Neural-network predictions for possibly hypothetical materials (not calculations):

Calculations on a neutral La vacancy (V_{La}) in orthorhombic NbLa₃O₇ (No. 63) (lanthanum-rich environment) with ML-r2SCAN yield an E_f of 12.24 eV.

Calculations on a neutral Se vacancy (V_{Se}) in monoclinic ZnNa₂Se₂ (No. 12) (selenium-rich environment) with ML-r2SCAN+rVV10 yield an E_f of 3.25 eV.

Calculations on a neutral Ba vacancy (V_{Ba}) in tetragonal InSr₃Ba₄ (No. 123) (barium-rich environment) with ML-r2SCAN yield an E_f of 1.00 eV.

Calculations on a neutral Ga vacancy (V_{Ga}) in rhombohedral GaGd₃O₆ (No. 148) (gallium-rich environment) with ML-r2SCAN yield an E_f of 9.23 eV.